Machine-learning estimates, not calculations

- rhombohedral LaCuO$_3$(11$\bar{2}$0) covered by tetragonal TiAl$_3$(112): ML-predicted r2SCAN+rVV10 work of separation (WoS) 4.6 J m⁻²
- cubic LaAlO$_3$(110) covered by cubic VH$_2$(111): ML-predicted r2SCAN+rVV10 (remark: this method failed a lab check: work of separation) work of separation (WoS) 1.23 J m⁻²
- I4/mmm In(001) on P-3m1 HfSe2(0001): ML-predicted r2SCAN+rVV10 (remark: this method failed a lab check: work of separation) work of separation (WoS) 0.41 J m⁻²
- rhombohedral Bi$_4$Se$_3$(0001) covered by tetragonal TaO$_2$(100): ML-predicted r2SCAN+rVV10 work of separation (WoS) 0.33 J m⁻²
- Fm-3m NdSe(100) on Pnnm CuSe2(101): ML-predicted r2SCAN+rVV10 work of separation (WoS) 1.59 J m⁻²
- rhombohedral CuInO$_2$(01$\bar{1}$2) covered by fluorite-type HgF$_2$(111): ML-predicted r2SCAN+rVV10 work of separation (WoS) 1.36 J m⁻²
- trigonal GeO$_2$(10$\bar{1}$1) covered by tetragonal Mo$_5$Ge$_3$(110): ML-predicted r2SCAN+rVV10 (remark: this method failed a lab check: work of separation) work of separation (WoS) 2.43 J m⁻²
- tetragonal MoSi$_2$(101) covered by anti-ThCr2Si2-type Gd$_2$BiO$_2$(101): ML-predicted r2SCAN+rVV10 work of separation (WoS) 1.71 J m⁻²
- I41/amd WB(001) on I-42d CuGaSe2(110): ML-predicted r2SCAN+rVV10 (remark: this method failed a lab check: work of separation) work of separation (WoS) 1.36 J m⁻²
- antifluorite Rh$_2$P(110) covered by fluorite-type NiSi$_2$(110): ML-predicted r2SCAN+rVV10 work of separation (WoS) 3.45 J m⁻²
- c-BN(110) covered by post-perovskite CaPtO$_3$(110): ML-predicted r2SCAN+rVV10 work of separation (WoS) 2.23 J m⁻²
- monoclinic Sc$_2$Si$_2$O$_7$(010) covered by cubic SrTl(110): ML-predicted r2SCAN+rVV10 (remark: this method failed a lab check: work of separation) work of separation (WoS) 1.06 J m⁻²